Estimates for ideal, clean interfaces

* film of HoMg(110) [Pm-3m] on Tm(0001) [P6_3/mmc]: estimated r2SCAN+rVV10 separation work 2.2 J/m2
* film of SrPd5(0001) [P6/mmm] on ScSe(100) [Fm-3m]: estimated r2SCAN+rVV10 separation work 2.7 J/m2
* film of YSe(100) [Fm-3m] on InGaO3(11-20) [P6_3/mmc]: estimated r2SCAN+rVV10 (remark: this method failed a lab check: work of separation) separation work 2.5 J/m2
* film of Ta2C(0001) [P-3m1] on BaTiO3(100) [P4mm]: estimated r2SCAN+rVV10 (remark: this method failed a lab check: work of separation) separation work 3 J/m2
* Ir(001) in contact with B-ended MoB2(0001) (rhombohedral MoB2 structure): estimated r2SCAN+rVV10 (remark: this method has passed no lab check, and failed one on pairs that react) ideal work of separation (W_sep) 5 J/m2
* film of TaC(100) [Fm-3m] on Cd(10-11) [P6_3/mmc]: estimated r2SCAN+rVV10 separation work 1.2 J/m2
* Fm-3m Rb2PtCl6(110) on F-43m GaN(110): estimated r2SCAN+rVV10 separation work 0.4 J/m2
* film of Ca2Al2O5(010) [Ima2] on LaYO3(001) [Pnma]: estimated r2SCAN+rVV10 separation work 1.8 J/m2
* film of Zr3Al3C5(0001) [P6_3/mmc] on PdHg(101) [P4/mmm]: estimated r2SCAN+rVV10 separation work 2.7 J/m2
* Pnma BiCuS2(001) on Pmmm KAuO2(010): estimated r2SCAN+rVV10 separation work 0.3 J/m2
* film of Mg(10-10) [P6_3/mmc] on Ru(10-10) [P6_3/mmc]: estimated r2SCAN+rVV10 separation work 3.3 J/m2
* film of Mg(10-11) [P6_3/mmc] on ZrTe(11-20) [P-6m2]: estimated r2SCAN+rVV10 separation work 1.2 J/m2